ML estimates for real and hypothetical materials.

Compound & Theory & Remark & Hole barrier from the first layer into the second [eV] \\
\hline
SrSnO3/PbTi0.5Hf0.5O3 heterojunction on a (001) BaTiO3 substrate & an ML model of a dielectric-dependent hybrid + SOC & this method failed a lab check & -1.66 \\